Neural-network predictions for known or invented materials (not calculations).

[ML-r2SCAN+rVV10] Pm-3m BaSnO3(100) on F-43m CdSe(110) (remark: this method failed a lab check): work of interfacial separation = 0.75 J m-2
[ML-r2SCAN+rVV10] (110)-oriented Cs2NaBiI6 surface (Fm-3m, cubic): ionisation energy = 6.22 eV
[ML-HSE06] CuAg5Se2F2 (P321, trigonal): predicted band gap Eg = 0.51 eV
[ML-r2SCAN with HSE06 band edges] Ca6TiO8 (Fm-3m), interstitial Ti (remark: further charges may be stable): acceptor ionization energy (-/0) = 4.81 eV
[ML-r2SCAN] BaPtAgSn2 (P4/nmm, tetragonal): incompressibility = 72 GPa
[ML-r2SCAN] stack with a mixed oxide of gadolinium (75%) and titanium (25%) between amorphous SiO2 and amorphous HfO2 (remark: a learned potential made the glass; this method failed a lab check; the HfO2 is largely crystalline): shift in threshold voltage = -0.322 V
[ML-r2SCAN] LiCrF5 (C2/c, monoclinic): electron band mass = 11.2 m_0
[an ML model of a dielectric-dependent hybrid+SOC] NaNbO3–La0.5Y0.5ScO3 heterointerface, coherently strained to (001)-oriented SrTiO3 (remark: this method failed a lab check): conduction band offset of the second layer with respect to the first layer = 3.09 eV
[ML-r2SCAN] Ta4SiP (P4/mcc), (111) surface: vacuum work function = 4.08 eV
[ML-r2SCAN] ZrO2 with a CaSi metal gate (remark: a learned potential made the glass; this method failed a lab check): WF_eff = 3.56 eV
[ML-r2SCAN] Ir2CuGa (Fm-3m, cubic), neutral gallium vacancy, Ga-rich chemical potentials: defect formation enthalpy ΔHf = 3.09 eV
[ML-r2SCAN] Al2O3 with a Mn3Co metal gate, with 2 interfacial O atoms per nm² (remark: a learned potential made the glass): unrelaxed interfacial separation energy per unit area = 2.05 J m-2